# Learned estimates of DFT results for possibly hypothetical materials (not calculations)

We ran ML-r²SCAN with HSE06 band edges on In substituting for Sn in BaSnF6 (space group R-3) (remark: further charges may be stable) and found that its acceptor ionization energy (0/-) is 2.81 eV. When the Li<sub>Ca</sub> defect in BeCa<sub>3</sub>O<sub>4</sub> (space group #215) is calculated with ML-HSE06 (remark: further charges may be stable), the acceptor ionization energy (0/-) is 0.93 eV. When a Li antisite on the Al site in LiAlSe2 (space group I-42d) is calculated with ML-r²SCAN with HSE06 band edges (remark: further charges may be stable), the acceptor ionization energy (0/-) is 1.19 eV. When the V<sub>Zn</sub> defect in ZnMgTe<sub>2</sub> (space group #115) is calculated with ML-HSE06 (remark: further charges may be stable), the acceptor ionization energy (0/-) is 0.68 eV. We ran ML-r²SCAN with HSE06 band edges on Cl on S's site in Cu6As4S9 (space group P1) (remark: further charges may be stable) and found that its acceptor ionization energy (0/-) is 0.39 eV. We ran ML-HSE06 on the Ag<sub>Tl</sub> defect in TlAgS<sub>2</sub> (space group #33) (remark: further charges may be stable) and found that its acceptor ionization energy (0/-) is 0.31 eV. We ran ML-r²SCAN with HSE06 band edges on an As vacancy defect in HgGa2SiAs4 (space group I-4) (remark: further charges may be stable) and found that its acceptor ionization energy (0/-) is 0.51 eV. When the Cu<sub>V</sub> defect in CuV<sub>2</sub>P<sub>3</sub>O<sub>12</sub> (space group #167) is calculated with ML-r²SCAN with HSE06 band edges (remark: further charges may be stable), the acceptor ionization energy (0/-) is 0.95 eV. We ran ML-HSE06 on the Zr<sub>i</sub> defect in ZrHf<sub>3</sub>O<sub>8</sub> (space group #215) (remark: further charges may be stable) and found that its acceptor ionization energy (0/-) is 4.95 eV. We ran ML-r²SCAN with HSE06 band edges on the V<sub>Li</sub> defect in Mn<sub>2</sub>P<sub>2</sub>O<sub>7</sub>·2H<sub>2</sub>O (space group #2) (remark: further charges may be stable) and found that its acceptor ionization energy (0/-) is 1.51 eV. We ran ML-r²SCAN with HSE06 band edges on Sc on Zr's site in Zr2WO4(PO4)2 (space group Pbcn) (remark: further charges may be stable) and found that its acceptor ionization energy (0/-) is 1.48 eV. We ran ML-r²SCAN with HSE06 band edges on the K<sub>Ba</sub> defect in Ba<sub>2</sub>InNbO<sub>6</sub> (barium indium niobate) (space group #225) (remark: further charges may be stable) and found that its acceptor ionization energy (0/-) is 0.61 eV.